Calculated results with some random noise added

- monoclinic HfO2 (P21/c), S_O-Si_Hf pair: approximate HSE06 (remark: the host may rearrange around S_O–Si_Hf(+8); S_O–Si_Hf(+8) may not be converged; S_O(+8) may not be converged; a level of S_O–Si_Hf may be missing) complex binding energy with E_F at the host's own trapped hole's level 2.85 eV
- alpha-GaN, Ca on Ga's site next to interstitial Ga: approximate HSE06 reaction energy gain for Ca_Ga(-1) + Ga_i(+3) → Ca_Ga–Ga_i(+2) 2.69 eV
- monoclinic ZrO2 (P21/c), complex of a chlorine atom occupying an oxygen site and fluorine on the oxygen site: approximate HSE06 energy lowering upon pairing, Cl_O(+1) + F_O(+1) → Cl_O–F_O(+2) -0.34 eV
- silicon, B on Si's site next to interstitial Ni: approximate HSE06 binding energy (positive if they attract) (B_Si(-1) + Ni_i(0) → B_Si–Ni_i(-1)) -0.03 eV
- quartz (SiO2) (P3221), nearest-neighbour pair of F occupying one O site and C occupying one O site: approximate HSE06 (remark: C_O–F_O(-1) has rearranged away from the named sites) fixed-charge binding energy (q = -1) 4.99 eV